Predictions of a model fitted to DFT for materials that may not exist

Within ML-HSE06 hybrid DFT, POH·H₂O (No. 12) is found to have a high-frequency relative permittivity of 2.40.

Within ML-r2SCANh, InZr3N5 (Pbam) is found to have a formation energy of -1.34 eV/atom.

FTbTe (No. 160) was studied in ML-r2SCAN meta-GGA, where its average electron effective mass equals 0.76 m₀.

Within ML-r2SCAN and r2SCAN+rVV10, ordered GaSb₀.₅As₀.₅ (No. 115) is found to have a high-frequency relative permittivity of 13.9.

Within ML-r2SCAN with HSE06 band edges, Sb on Te's site in LiHoTe2 (R-3m) (remark: further charges may be stable; 4f levels left out) is found to have a transition level ε(-1/0) measured from the VBM of 0.36 eV.

Within ML-r2SCAN+rVV10 with HSE06 band edges, monolayer GaTe on an AuIn₂ (111) electrode (remark: this method failed a lab check) is found to have an n-SBH of 0.59 eV.

Within ML-r2SCAN meta-GGA, RbNaZrO3 (C2/c) is found to have an average electron effective mass of 0.57 m₀.

O vacancy migration in ordered Sr₀.₆Ca₂.₄ZnO₄ (No. 82) (ion charge: -2, path: the easiest) was studied in ML-r2SCAN+U on a learned potential's paths, where its migration energy ΔE_m equals 1.12 eV.

Within ML-r2SCAN+rVV10, BL Ca₃Cu₂O₄Br₂ (remark: this method failed a lab check) is found to have a work of separation of 0.301 J/m^2.

CoGeS₄ (No. 3) was studied in ML-r2SCAN+rVV10, where its formation energy equals -0.34 eV/atom.

Within ML-HSE06 hybrid DFT, a-Se-Ge-S-Sb (28 at.% Ge, 12 at.% S and 8 at.% Sb, balance Se) (remark: a learned potential made the glass) is found to have a predicted gap without tail states of 2.28 eV.

Within ML-r2SCAN meta-GGA, melt-quenched amorphous ZrO2-Nb2O5-La2O3 (molar ratio 73.4:19.6:7) (remark: a learned potential made the glass) is found to have a static dielectric constant of 23.9.

a-Se-S-Sb-Te-Si (21 at.% S, 18 at.% Sb, 12 at.% Te and 6 at.% Si, balance Se) was studied in ML-r2SCAN+D3 (remark: a learned potential made the glass), where its formation energy E_f equals -0.15 eV/atom.

CaTcSbO6 (C2/c) was studied in ML-r2SCAN+U, where its B_0 equals 99 GPa.

Within ML-r2SCAN meta-GGA, NaO₈Ra₃Tm (No. 156) (remark: 4f levels left out) is found to have a predicted E_gap of 2.99 eV.

Within ML-RPBE, a (103) slab of Ag₃F₄Ge₂O₃Sb₂Sr₂ (No. 139) is found to have a DFT-RPBE adsorption energy E_ads of C of 4.00 eV.

Within ML-r2SCAN meta-GGA, Zr4IrHg3 (Pmmm) is found to have a formation energy of -0.37 eV/atom.

A (001) slab of BO₄Ta (No. 4) was studied in ML-r2SCAN+rVV10, where its surface energy γ equals 0.81 J/m^2.

Within ML-r2SCAN+U, Rb4CdNi3F12 (R-3m) (remark: without LO-TO splitting) is found to have an ω_max(Γ) of 507 cm⁻¹.

a V₃Sn (100)/Si (100) stack, coincidence cell 2 was studied in ML-r2SCAN+rVV10 (remark: this method failed a lab check), where its work of separation equals 3.31 J/m^2.

AlCdInS₄ (No. 1) was studied in ML-r2SCAN meta-GGA, where its average electron effective mass equals 0.28 m₀.

Within ML-DFT (PBEsol), a (0001) slab of AsN₆OsRe₃W₂ (No. 187) is found to have a work function φ of 5.57 eV.

Within ML-r2SCAN+rVV10, FeNb₃Ni₂Si₇SrY₃ (No. 38) is found to have a shear modulus of 78 GPa.

Within ML-HSE06 hybrid DFT, a Be self-interstitial in ordered BeS₀.₆Se₀.₄ (No. 119) (remark: further charges may be stable) is found to have a transition level ε(0/+1) measured from the VBM of 2.84 eV.

Within ML-HSE06 + spin-orbit coupling, a Si₁₋ₓGeₓ (x = 0.84375)/ZnSe heterostructure on GaAs(001) (remark: this method failed a lab check) is found to have a valence-band offset (Si₀.₁₅₆₂₅Ge₀.₈₄₃₇₅ minus ZnSe) of 1.41 eV.

CrCuLiO₈Ti (No. 43) was studied in ML-PBEsol+U, where its static k value equals 20.6.

amorphous Hf44Zr29Ge27 oxide was studied in ML-r2SCAN+rVV10 (remark: a learned potential made the glass), where its ΔE_f equals -3.17 eV/atom.

an AlₓGa₁₋ₓP (x = 0.8125)/Al₀.₉₃₇₅Ga₀.₀₆₂₅As₀.₈₁₂₅P₀.₁₈₇₅ heterostructure on GaAs(001) was studied in ML-HSE06 + spin-orbit coupling (remark: this method failed a lab check), where its conduction-band offset (Al₀.₉₃₇₅Ga₀.₀₆₂₅As₀.₈₁₂₅P₀.₁₈₇₅ minus Al₀.₈₁₂₅Ga₀.₁₈₇₅P) equals 0.29 eV.

amorphous silicon magnesium tantalum aluminum oxide (Si₀.₃₅Mg₀.₃₄Ta₀.₁₈Al₀.₁₃O₁.₆₈₅) was studied in an ML model of a learned potential, where its ρ_mass equals 3.82 g/cc.

Within ML-r2SCAN meta-GGA, YTiNi4 (Immm) is found to have a formation energy of -0.34 eV/atom.

A Pd-site vacancy in Pd₃Sb₂Se₈ (No. 55) was studied in ML-r2SCAN with HSE06 band edges (remark: further charges may be stable), where its transition level ε(-1/0) measured from the VBM equals 0.56 eV.

Within ML-r2SCAN+rVV10, NbVO4F2 (P1) (at 300 K) is found to have a phonon thermal conductivity of the isotopically pure crystal of 3.5 W/m-K.